Rough figures, taken from calculations and perturbed at random.

Turning to 1L-Mo0.25W0.75Se2/1L-WS2 (remark: this method failed a lab check: barrier for holes), the approximate r²SCAN+rVV10 with HSE06 band edges ΔE_v (bottom layer relative to the top layer) amounts to about -0.7 eV.
This section concerns Cu2WS4 on HfNBr (remark: this method failed a lab check: barrier for holes), whose ΔE_v (bottom layer relative to the top layer) in approximate r²SCAN+rVV10 with HSE06 band edges is about -0.4 eV.
Next is 1L-HfS3/1L-GeS (remark: this method failed a lab check: barrier for holes), where approximate r²SCAN+rVV10 with HSE06 band edges puts the ΔE_v (bottom layer relative to the top layer) at 1.5 eV.
For 1L-WSTe/1L-PtS2 (remark: unreliable, as it has next to no gap; this method failed a lab check: barrier for holes), the ΔE_v (bottom layer relative to the top layer) expected from approximate r²SCAN+rVV10 with HSE06 band edges is -2.15 eV.
As for 1L-WSTe/1L-MoSSe (remark: this method failed a lab check: barrier for holes), the ΔE_v (bottom layer relative to the top layer) with approximate r²SCAN+rVV10 with HSE06 band edges comes out at -1.63 eV.
The approximate r²SCAN+rVV10 with HSE06 band edges result for the ΔE_v (bottom layer relative to the top layer) of 1L-PbO/1L-HfS3 (remark: this method failed a lab check: barrier for holes) is -1.08 eV.
The approximate r²SCAN+rVV10 with HSE06 band edges ΔE_v (bottom layer relative to the top layer) for 1L-ZnPS3/1L-SnSb2Te4 (remark: this method failed a lab check: barrier for holes) is about 2.0 eV.
For the ΔE_v (bottom layer relative to the top layer) of 1L-HfSe2/1L-BiTeI (remark: this method failed a lab check: barrier for holes), approximate r²SCAN+rVV10 with HSE06 band edges yields about 0.0 eV.
Modelling PtTeSe on PdS2 (remark: this method failed a lab check: barrier for holes) with approximate r²SCAN+rVV10 with HSE06 band edges, one finds that the ΔE_v (bottom layer relative to the top layer) is about -0.84 eV.
Checked the approximate r²SCAN+rVV10 with HSE06 band edges ΔE_v (bottom layer relative to the top layer) for Mo0.75W0.25S2 on WTeS (remark: this method failed a lab check: barrier for holes) and got 0.57 eV.
The approximate r²SCAN+rVV10 with HSE06 band edges prediction for the ΔE_v (bottom layer relative to the top layer) of 1L-YOI/1L-WS2 (remark: this method failed a lab check: barrier for holes) is 1.2 eV.
At the approximate r²SCAN+rVV10 with HSE06 band edges level, the ΔE_v (bottom layer relative to the top layer) for 1L-SnO/1L-WSTe (remark: this method failed a lab check: barrier for holes) is about 1.39 eV.
The approximate r²SCAN+rVV10 with HSE06 band edges result for the ΔE_v (bottom layer relative to the top layer) of YOBr on HfS2 (remark: this method failed a lab check: barrier for holes) is about 1.09 eV.
Turning to 1L-MoSSe/1L-MoSe2 (remark: this method failed a lab check: barrier for holes), the approximate r²SCAN+rVV10 with HSE06 band edges ΔE_v (bottom layer relative to the top layer) amounts to 0.59 eV.
The ΔE_v (bottom layer relative to the top layer) that approximate r²SCAN+rVV10 with HSE06 band edges assigns to 1L-CdCl2/1L-MoSTe (remark: this method failed a lab check: barrier for holes) is 4.77 eV.
Going by approximate r²SCAN+rVV10 with HSE06 band edges, the ΔE_v (bottom layer relative to the top layer) for 1L-BiOCl/1L-SrFI (remark: this method failed a lab check: barrier for holes) should be 1.08 eV.
Evaluating the ΔE_v (bottom layer relative to the top layer) for Mo0.5W0.5Te2 on PtSTe (remark: this method failed a lab check: barrier for holes) with approximate r²SCAN+rVV10 with HSE06 band edges gives about 0.21 eV.
For BiOI on PtSe2 (remark: this method failed a lab check: barrier for holes), the ΔE_v (bottom layer relative to the top layer) expected from approximate r²SCAN+rVV10 with HSE06 band edges is 0.7 eV.
